A fitted model's guesses for possibly hypothetical materials

Calculations on Na2Bi2V2WO12 (C2/c) with ML-PBEsol yield an elastic modulus (E) of 74 GPa.
Calculations on orthorhombic Y4ZnS3 (Cmc21) with ML-r2SCAN yield an elastic modulus (E) of 120 GPa.